Predictions of a model fitted to DFT.

Task: estimate the ML-r2SCAN with HSE06's shift result for amorphous In₀.₆₇Al₀.₁₈W₀.₁₅O₁.₇₂ (remark: a learned potential made the glass; this method failed a lab check).
Answer: predicted Tauc gap 3.37 eV

Task: estimate the ML-DFT (r2SCAN) result for Rh₇Ir₃ [No. 12].
Answer: plasma frequency 8.32 eV

Q: What does ML-r2SCAN+rVV10 give for hexagonal lithium phosphide (0001) covered by cubic zirconium carbide (100) (remark: this method failed a lab check)?
A: The work of separation is 0.89 J/m².

Task: estimate the ML-HSE06 + spin-orbit coupling result for GaSb₀.₅As₀.₅/cadmium sulfide on a (001) Si₀.₆₅₆₂₅Ge₀.₃₄₃₇₅ substrate (remark: this method failed a lab check).
Answer: electron barrier from the first layer into the second -0.72 eV

Task: estimate the ML-DFT (r2SCAN) result for the In–Sn antisite pair in Zr₅InSn₃ [No. 193] (charge: 0).
Answer: energy to exchange two nearby atoms 0.74 eV

Q: What does ML-DFT (r2SCAN) give for the (110) face of KLaTa₂O₇ [No. 91]?
A: The surface energy is 1.14 J/m².

Q: What does ML-r2SCAN with hybrid band edges give for the amorphous P₂Ti₂O₉/gallium antimonide heterojunction (remark: a learned potential made the glass; this method failed a lab check)?
A: The electron barrier is 1.28 eV.

Q: What does ML-DFT (r2SCAN) give for Ti3NiBi [P21/m]?
A: The shear modulus is 43.4 GPa.

Task: estimate the ML-DFT (r2SCAN) result for C14H13BrN2OS [P-1].
Answer: bulk modulus 10.9 GPa

Task: estimate the ML-DFT (r2SCAN) result for NaP₇ [No. 142].
Answer: shear modulus 9.8 GPa

Q: What does ML-r2SCAN+U give for LiAgMnF₆ [No. 163]?
A: The hole mass is 3.3 m_e.

Q: What does ML-r2SCAN+rVV10 with HSE06 band edges give for pyrite-type palladium diarsenide (110)/rhombohedral gallium oxide (0001) (remark: this method failed a lab check)?
A: The electron barrier is 1.65 eV.

Task: estimate the ML-r2SCAN with HSE06 band edges result for V(Cs) in Cs₂Te₅ [No. 12] (in the growth that favours it most) (remark: further charges may be stable).
Answer: formation energy with Fermi level in mid gap 0.33 eV

Task: estimate the ML-DFT (r2SCAN) result for SrCaMnS₃ [No. 62] (at 300 K).
Answer: isotopically pure lattice thermal conductivity 2.08 W/(m K)

Task: estimate the ML-r2SCAN+rVV10 result for tetragonal Sr₃Ti₂O₇(001) covered by cubic sodium fluoride (100), coincidence cell 2 (remark: this method failed a lab check).
Answer: work of separation 0.49 J/m²

Q: What does ML-r2SCAN+rVV10 give for thallium(0001) on rhodium silicide (110) (remark: this method failed a lab check)?
A: The work of separation is 1.35 J/m².